Estimates, from a fitted model

compound | ML-estimated band gap [electronvolts]
LiBe4SbO7 [P6_3mc]: 5.84
NaTa0.6P0.4N2 [R-3m]: 2.69
Sr0.7Ca0.3Ru2O6: 0.21
Rb2TiBr5.88Cl0.12: 1.68
Sr2CuO2I0.4Cl1.6: 1.95
SrBi2S4: 1.20
La2Cu(SO3)4: 3.40
Si2SeO3 [P6_3/mmc]: 5.32